Q: What does ML-r2SCAN+rVV10 give for amorphous 95.8ZrO2-4.2Al2O3 (mol%) (remark: a learned potential made the glass)?
A: The density (d) is 5.38 g/cm3.